Approximate values from a learned model for real and hypothetical materials:

ML-r2SCAN meta-GGA gives hexagonal V14Mo3W14N48 [P6_3/mmc] a T_vis of a 10 nm film of 34 %.
ML-r2SCAN meta-GGA gives rhombohedral Rb5ErHfMo6O24 [R-3c] (remark: 4f levels left out) a predicted spin-orbit-corrected direct band-gap energy of 4.2 eV.